Estimates, from a fitted model

For each compound: ML-estimated melting point [K]; ML-estimated total thermal conductivity [W/(cm K)]; ML-estimated Debye temperature [K]; ML-estimated bulk modulus B [GPa]; ML-estimated volume per atom [Å³]
copper diiodide is 649 0.015 134 17.6 32.1
Ca3VBiO7 is 1499 0.015 366 72 14.63
Tl3CeCl6 is 810 0.0045 145 22.3 31.1
RbHoH2S2O9 is 924 0.012 322 37.4 13.24
CrCeCuS3 is 1440 0.013 312 78 18.75
Cs4Mo21Se24 is 1347 0.014 179 30.9 24.2
TiPt2 is 2098 0.23 309 218 15.21
CrFeBr6 is 698 0.012 162 16.6 27.4
ZrInCo2 is 1666 0.27 362 148 15.26
AlOs3Br15 is 508 0.009 118 11.7 30.7
Tb0.96F0.04 [R-3m] is 1515 0.059 175 42.3 31.1
potassium trithioantimonate(III) is 920 0.011 197 17.5 30.2
ZrSnSi [P-62m] is 1695 0.22 394 110 19.58
K0.58Cs0.42Cl is 937 0.015 180 17.1 34.5
Ag2.4Ga0.6 is 862 0.78 206 96 16.71
Rb2LaCl5 [Pnma] is 932 0.0078 192 20.6 30.7